Calculated results with some random noise added

Compound, Space group, Case, Theory, Remark, Result
4H-SiC, "P63mc, no. 186", "interstitial Cr diffusion, charge state +1, unpaired electrons: 1", approximate r²SCAN, "If the spin changes on the way, to 3 unpaired electrons, the barrier in r2SCAN could be as low as 3.01 eV; If the spin changes on the way, to 3 unpaired electrons, the barrier in HSE06 could be as low as 3.01 eV; If the spin changes on the way, to 5 unpaired electrons, the barrier in r2SCAN in the smaller cell could be as low as 3.12 eV", migration energy barrier Em parallel to the (0 0 1) plane 3.6 eV
zinc blende GaP, "F-43m, no. 216", "diffusion of Ga-site In via Ga vacancies, charge state -3", approximate r²SCAN, The r2SCAN search in 216 sites also met a path whose top is at only about 2.1 eV, E_mig for 3D diffusion 2.2 eV
diamond-cubic C, "Fd-3m, no. 227", "interstitial B diffusion, charge state +1", approximate r²SCAN, -, E_mig for 3D diffusion 1.12 eV
wurtzite GaN, "P63mc, no. 186", "interstitial As diffusion, charge state -1", approximate r²SCAN, "In r2SCAN a form with the displaced host atom further from the guest, or the host further rearranged, lies up to 0.3 eV below the lowest compact form", migration energy barrier Em parallel to the (0 0 1) plane 1.91 eV
ZrO2, P21/c, "Ar migration by the interstitial mechanism, monoclinic, charge 0", approximate HSE, -, migration energy barrier Em parallel to the (1 0 0) plane 2.16 eV
GeO2, P42/mnm, "As migration by the interstitial mechanism, rutile, charge +5", approximate r²SCAN, -, Em along [1 0 0] 1.62 eV